Estimates for ideal, clean interfaces

Formula	Method	Remark	Work of separation [J/m²]
Im-3m W(110) on P6322 Ni3N(0001)	surrogate r²SCAN+rVV10	-	5.64
ZnAl2S4(111) (Fd-3m) on top of ZrO2(111) (Fm-3m)	surrogate r²SCAN+rVV10	-	1.43
ZnAl2O4(110) (Fd-3m) on top of AlInAs2(100) (P-4m2) [zincblende (110)]	surrogate r²SCAN+rVV10	-	1.68
BaPd(111) (Cmcm) on top of Ti2AlN(0001) (P63/mmc)	surrogate r²SCAN+rVV10	-	2.54
TiGa3(101) (I4/mmm) on top of TaRu(110) (P4/mmm)	surrogate r²SCAN+rVV10	-	3.88
P42/mnm TaO2(110) on I4/mmm NbPd3(001)	surrogate r²SCAN+rVV10	-	2.46
Co(100) (Fm-3m) on top of ZrTe3(001) (P21/m)	surrogate r²SCAN+rVV10	-	1.46
YH2(111) (Fm-3m) on top of V3Si(111) (Pm-3n)	surrogate r²SCAN+rVV10	-	2.79
YH2(110) (Fm-3m) on top of Co(100) (Fm-3m)	surrogate r²SCAN+rVV10	-	2.13
CoPt(001) (P4/mmm) on top of RbN3(001) (I4/mcm)	surrogate r²SCAN+rVV10	this method failed a lab check: work of separation	1.87
Cmcm TaB(001) on P63/mmc Zr3Al3C5(0001)	surrogate r²SCAN+rVV10	-	3.26
Ca(111) (Fm-3m) on top of Ni3Si(100) (Pm-3m)	surrogate r²SCAN+rVV10	-	2.81
Ba2ZnN2(101) (I4/mmm) on top of MgF2(100) (P42/mnm)	surrogate r²SCAN+rVV10	-	0.32
V3Sn(100) (Pm-3n) on top of PdTe2(0001) (P-3m1)	surrogate r²SCAN+rVV10	-	2.36
FeRh(110) (Pm-3m) on top of Rb2Se(110) (Fm-3m)	surrogate r²SCAN+rVV10	this method failed a lab check: work of separation	0.88
PdAs2(100) (Pa-3) on top of ZnSe2(100) (Pa-3)	surrogate r²SCAN+rVV10	this method failed a lab check: work of separation	0.64
Ni2Si(001) (Pnma) on top of PbS(110) (Fm-3m)	surrogate r²SCAN+rVV10	this method failed a lab check: work of separation	1.55
WB(001) (I41/amd) on top of SiO2(001) (I-42d)	surrogate r²SCAN+rVV10	this method failed a lab check: work of separation	1.65
LaPt2(110) (Fd-3m) on top of YF3(010) (Pnma)	surrogate r²SCAN+rVV10	this method failed a lab check: work of separation	0.94
Ge2Sb2Te5(0001) (P-3m1) on top of BiI3(0001) (R-3)	surrogate r²SCAN+rVV10	-	0.25
AgScSe2(10-10) (P-3m1) on top of Tl2PtCl6(111) (Fm-3m)	surrogate r²SCAN+rVV10	-	0.33
V3B2(201) (P4/mbm) on top of BaTiO3(110) (P4mm)	surrogate r²SCAN+rVV10	this method failed a lab check: work of separation	2.29
TaB(111) (Cmcm) on top of TiC(100) (Fm-3m)	surrogate r²SCAN+rVV10	-	3.35
PtSn(10-10) (P63/mmc) on top of Sr3Sn2O7(100) (Cmcm)	surrogate r²SCAN+rVV10	this method failed a lab check: work of separation	1.21